Surrogate-model predictions

Compound; Functional; Work of separation [J/m²]
TiSe₂(0001) (P3̄m1)/TaNi₂(110) (I4/mmm) interface; ML-r2SCAN+rVV10; 1.7